Machine-learning estimates, not calculations

CaF2 (calcium difluoride) (Fm-3m), Cr hopping between interstitial positions, fluorite-type, doubly positive / ML-r2SCAN meta-GGA / migration barrier: 1.72 eV
GaAs (gallium monoarsenide) (F-43m), migration of the Ag(Ga)–V(Ga) pair, zinc-blende, net charge -5 / ML-predicted r2SCAN meta-GGA / migration barrier: 1.91 eV
α-aluminum(III) oxide (R-3c), Al(O)–V(Al) / estimated HSE06 hybrid DFT / association energy for Al(O)⁺⁵ + V(Al)⁻³ -> (Al(O)-V(Al))⁺² (positive if bound): 6.82 eV
wurtzite gallium mononitride (P6_3mc), Ag(Ga)–F(N) / ML-predicted HSE06 hybrid DFT / association energy for Ag(Ga)⁻² + F(N)⁺² -> (Ag(Ga)-F(N))⁰ (positive if bound): 2.86 eV
quartz (silicon(IV) oxide) (P3_221), Al(Si)–H(i) / ML-HSE06 hybrid DFT / association energy for Al(Si)⁰ + H(i)⁺¹ -> (Al(Si)-H(i))⁺¹ (positive if bound): 0.51 eV
sinoite (disilicon dinitride oxide), As(N)–C(Si) / surrogate HSE06 hybrid DFT / association energy for neutral defects (positive if bound): 1.46 eV
monoclinic zirconium(IV) oxide, Si(Zr)–Te(O) / ML-predicted HSE06 hybrid DFT (remark: shallow levels aren't counted) / transition level ε(0/-2) measured from the VBM: 5.01 eV
monoclinic HfO2 (P21/c), O on Hf's site next to interstitial H / ML-HSE06 hybrid DFT / association energy for O(Hf)⁻⁴ + H(i)⁻¹ -> (O(Hf)-H(i))⁻⁵ (positive if bound): 0.71 eV
beta-trisilicon tetranitride, As(N)–Fe(i) / ML-estimated HSE06 hybrid DFT (remark: shallow levels aren't counted) / transition level ε(0/-2) measured from the VBM: 5.06 eV
cubic scandium sesquioxide, N(O)–F(i) / surrogate HSE06 hybrid DFT / association energy for neutral defects (positive if bound): 1.95 eV
cuprite (red copper oxide), Ba(Cu)–La(Cu) / ML-estimated HSE06 hybrid DFT (remark: shallow levels aren't counted) / transition level ε(+3/+2) measured from the VBM: 0.89 eV
zinc-blende Si0.5Ge0.5 (F-43m), S(Si)–O(i), atomically ordered alloy / ML-HSE06 hybrid DFT / association energy for p-type limit, E_F = E_v (positive if bound): 0.27 eV
WSe2 (P63/mmc), P migration by the interstitial mechanism, bulk 2H, charge -1 / estimated r2SCAN meta-GGA / migration barrier: 1.2 eV
4H-carborundum, F(Si)–C(i) / ML-predicted HSE06 hybrid DFT (remark: shallow levels aren't counted) / transition level ε(0/-1) measured down from the CBM: 1.26 eV
ZrSiO4 (zirconium(IV) silicate) (I4_1/amd), migration of the I(O)–V(O) pair, zircon-type, singly positive / ML-estimated r2SCAN meta-GGA / migration barrier: 4.15 eV
zinc-blende InP (F-43m), Ga on In's site next to Ta on In's site / ML-estimated HSE06 hybrid DFT (remark: shallow levels aren't counted) / transition level ε(+2/+1) measured down from the CBM: 0.36 eV